A fitted model's guesses (not calculations).

According to ML-r2SCAN+rVV10, monoclinic ZnAl$_2$TeS$_3$ (space group Cc) (absolute temperature 300 K) has a thermal-conductivity-weighted median phonon group velocity of 2.66 km s⁻¹. At the ML-HSE06 level, monoclinic Na$_4$CrO$_5$ (space group C2/c) shows a predicted direct band gap of 2.61 eV.